Properties predicted by machine learning

Q: What does ML-HSE06+SOC give for In0.625Al0.1875Ga0.1875P/In0.1875Al0.0625Ga0.75As0.5P0.5 on InSb(001) (remark: this method failed a lab check)?
A: The valence band discontinuity ΔEv (positive if higher in In₀.₆₂₅Al₀.₁₈₇₅Ga₀.₁₈₇₅P) is -0.30 eV.

Q: What does ML-r2SCAN meta-GGA give for Zr₈Se in P-6m2?
A: The modulus of rigidity is 39.6 GPa.

Task: estimate the ML-r2SCAN+rVV10 result for the (10-11) Sc₂PaSn surface in R-3m.
Answer: surface energy σ 1.51 J/m²

Task: estimate the ML-r2SCAN+rVV10 result for NaLa₄GaS₈ in I-4.
Answer: hole effective mass mp* 1.26 m_e

Q: What does ML-r2SCAN with HSE06 band edges give for interstitial S in PbCd₂S₃ in P-3m1 (optimal growth conditions for forming the defect) (remark: further charges may be stable)?
A: The defect formation energy with EF halfway between the VBM and CBM is 1.30 eV.

Q: What does ML-HSE06 hybrid DFT give for a substitutional Br impurity at the S site in ZnBeIn₄S₈ in F-43m (remark: further charges may be stable)?
A: The E(+/0) - E_VBM is 2.17 eV.

Task: estimate the ML-r2SCAN meta-GGA result for MgGeN₂ in Pbcn.
Answer: hole effective mass mp* 1.45 m_e

Task: estimate the ML-r2SCAN meta-GGA result for the (111) NaCrHfS₄ surface in P2/m.
Answer: ionization potential (IP) 5.56 eV